Surrogate-model predictions

When a nickel ditelluride (0001) [P-3m1]/trititanium aluminide (0001) [P6<sub>3</sub>/mmc] stack is calculated with estimated r2SCAN+rVV10, the work of separation is 2.2 J/m².

When a hafnium oxide (11-1) [P2<sub>1</sub>/c]/lutetium nitride (100) [Fm-3m] stack is calculated with estimated r2SCAN+rVV10, the work of separation is 1.3 J/m².